Surrogate-model predictions

Crystal & Space group & System & Functional & Remark & Result \\
\hline
zinc-blende InP & - & diffusion of P-site S via P vacancies, -2 charge state & surrogate r2SCAN meta-GGA & - & migration barrier 2.38 eV \\
ordered zinc-blende Si$_{0.5}$Ge$_{0.5}$ & - & migration of the Ni interstitial, +1 charge state & ML-r2SCAN meta-GGA & - & migration barrier 0.31 eV \\
cuprite Cu$_{2}$O & - & migration of the Sn interstitial, +4 charge state & ML-predicted HSE06 hybrid DFT & - & migration barrier 1.02 eV \\
β-Si$_{3}$N$_{4}$ & No. 176 & defect pair of O in an interstitial position and Li on the Si site & ML-HSE06 hybrid DFT & - & binding energy (positive if they attract) (Fermi level at the conduction band's bottom) -1.85 eV \\
4H-SiC & - & defect pair of N in an interstitial position and Lu on the C site & ML-HSE06 hybrid DFT & - & binding energy (positive if they attract) (Fermi level at the conduction band's bottom) 0.16 eV \\
WS2 & P63/mmc & Ca migration by the interstitial mechanism, bulk 2H, charge +2 & surrogate r2SCAN meta-GGA & - & migration barrier 1.35 eV \\
monoclinic ZrO$_{2}$ & No. 14 & defect pair of In on the Zr site and F on the O site & ML-predicted HSE06 hybrid DFT & - & binding energy (positive if they attract) (F_O(+1) + In_Zr(-1) → F_O–In_Zr(0)) 0.48 eV \\
wurtzite ZnO & No. 186 & defect pair of Ti on the Zn site and Sr on the Zn site & ML-HSE06 hybrid DFT & - & binding energy (positive if they attract) (Fermi level at the valence band's top) 0.17 eV \\
CuAu-I ordered In$_{0.5}$Ga$_{0.5}$As & - & defect pair of an In antisite on the As site and Ge on the In site, modeled as an ordered alloy & surrogate HSE06 hybrid DFT & - & binding energy (positive if they attract) (Ge_In(+1) + In_As(-2) → Ge_In–In_As(-1)) 1.14 eV \\
corundum Al$_{2}$O$_{3}$ & - & migration of the Sb interstitial, +3 charge state & surrogate r2SCAN meta-GGA & - & migration barrier 2.93 eV \\
ordered crystalline InGaZnO$_{4}$ & - & migration of the Co interstitial, +3 charge state & ML-predicted r2SCAN meta-GGA & - & migration barrier 1.28 eV \\
hexagonal La$_{2}$O$_{3}$ & - & defect pair of Sr on the La site and F on the O site & ML-estimated HSE06 hybrid DFT & - & binding energy (positive if they attract) (F_O(+1) + Sr_La(0) → F_O–Sr_La(+1)) 0.23 eV \\
wurtzite AlN & No. 186 & defect pair of O in an interstitial position and Cr in an interstitial position & ML-HSE06 hybrid DFT & - & binding energy (positive if they attract) (Cr_i(0) + O_i(-2) → Cr_i–O_i(-2)) 0.71 eV \\
monoclinic HfO$_{2}$ & No. 14 & defect pair of Li in an interstitial position and W on the Hf site & ML-HSE06 hybrid DFT & shallow levels aren't counted & transition level above valence band (-2/-3) 5.55 eV \\
rutile GeO$_{2}$ & No. 136 & defect pair of Zr on the Ge site and I on the O site & ML-HSE06 hybrid DFT & shallow levels aren't counted & transition level above valence band (+4/+3) 0.04 eV \\
low quartz (SiO$_{2}$) & - & defect pair of F in an interstitial position and Y on the Si site & ML-estimated HSE06 hybrid DFT & - & binding energy (positive if they attract) (Fermi level at the conduction band's bottom) -0.19 eV \\
c-BN & - & defect pair of Mo on the B site and K on the B site & ML-estimated HSE06 hybrid DFT & - & binding energy (positive if they attract) (K_B(0) + Mo_B(+2) → K_B–Mo_B(+2)) 2.09 eV \\
diamond-cubic C & - & diffusion of C-site Re via C vacancies, +2 charge state & ML-predicted HSE06 hybrid DFT & - & migration barrier 8.03 eV \\
monoclinic Ga$_{2}$O$_{3}$ & - & defect pair of Cu in an interstitial position and C on the Ga site & ML-HSE06 hybrid DFT & - & binding energy (positive if they attract) (C_Ga(+1) + Cu_i(+2) → C_Ga–Cu_i(+3)) 0.4 eV \\
cubic In$_{2}$O$_{3}$ & - & defect pair of Ta on the In site and Nb on the In site & ML-predicted HSE06 hybrid DFT & - & binding energy (positive if they attract) (Nb_In(+2) + Ta_In(+2) → Nb_In–Ta_In(+4)) -1.14 eV \\
YOF & R-3m & Br migration by the interstitial mechanism, rhombohedral, charge -1 & surrogate r2SCAN meta-GGA & - & migration barrier 1.18 eV \\
tetragonal SnO & - & migration of the Be interstitial, neutral & ML-HSE06 hybrid DFT & - & migration barrier 0.93 eV \\
zinc-blende GaAs & No. 216 & defect pair of Cl in an interstitial position and Ta on the Ga site & ML-HSE06 hybrid DFT & shallow levels aren't counted & transition level below conduction band (+1/0) 0.53 eV \\
ZnTe & No. 216 & defect pair of Ta on the Zn site and Ca on the Zn site & ML-estimated HSE06 hybrid DFT & shallow levels aren't counted & transition level above valence band (0/-1) 1.93 eV \\
HfSiO4 & I41/amd & N on O's site next to Re on Si's site & ML-predicted HSE06 hybrid DFT & - & binding energy (positive if they attract) (N_O(0) + Re_Si(+2) → N_O–Re_Si(+2)) 2.13 eV \\
wurtzite GaN & P63mc & interstitial Cl next to interstitial O & estimated HSE06 hybrid DFT & - & binding energy (positive if they attract) (Fermi level at the valence band's top) 0.56 eV \\
rutile SnO2 & P42/mnm & C on O's site next to Mg on Sn's site & estimated HSE06 hybrid DFT & shallow levels aren't counted & transition level above valence band (+2/0) 2.5 eV \\
2H-MoS$_{2}$ & No. 194 & defect pair of Y on the Mo site and Be on the Mo site & estimated HSE06 hybrid DFT & - & binding energy (positive if they attract) (between neutral defects) 1.39 eV \\
zinc-blende GaP & No. 216 & defect pair of Cl in an interstitial position and Sr on the Ga site & ML-estimated HSE06 hybrid DFT & - & binding energy (positive if they attract) (between neutral defects) 1.77 eV \\
bixbyite Sc$_{2}$O$_{3}$ & - & diffusion of Sc-site Hf via Sc vacancies, -2 charge state & ML-predicted r2SCAN meta-GGA & - & migration barrier 3.15 eV \\
rhombohedral LaAlO$_{3}$ & No. 167 & defect pair of Sc on the Al site and Ca on the La site & ML-predicted HSE06 hybrid DFT & shallow levels aren't counted & transition level above valence band (+1/-1) 0.39 eV \\
zinc-blende ZnS & No. 216 & defect pair of W on the Zn site and Cd on the Zn site & ML-HSE06 hybrid DFT & - & binding energy (positive if they attract) (Cd_Zn(0) + W_Zn(+1) → Cd_Zn–W_Zn(+1)) 0.16 eV \\